{"formula": "K4NiPdSbPt3", "sg": "P2_1/m, no. 11", "xc": "ML-DFT (r2SCAN)", "predicted Eg [eV]": 0.00}
{"formula": "Cu2SCl", "sg": "I-42d, no. 122", "xc": "ML-r²SCAN+D4", "predicted Eg [eV]": 0.00}
{"formula": "Fe3PbW", "sg": "Ama2", "xc": "ML-DFT (r2SCAN)", "predicted Eg [eV]": 0.00}
{"formula": "Ag3BaC16BO3", "sg": "R3m, no. 160", "xc": "ML-DFT (r2SCAN)", "predicted Eg [eV]": 0.00}
{"formula": "Cu6Ni9Te12S8", "sg": "Pbam", "xc": "ML-r²SCAN+rVV10", "predicted Eg [eV]": 0.00}
{"formula": "Ag2Cu2SiSe4", "sg": "I222, no. 23", "xc": "ML-r²SCAN+D4", "predicted Eg [eV]": 0.45}
{"formula": "SnIn2Mg", "sg": "P4/mmm, no. 123", "xc": "ML-DFT (r2SCAN)", "predicted Eg [eV]": 0.00}
{"formula": "MnTaNa2Cs2P9", "sg": "Pnma, no. 62", "xc": "ML-r²SCAN+rVV10", "predicted Eg [eV]": 1.05}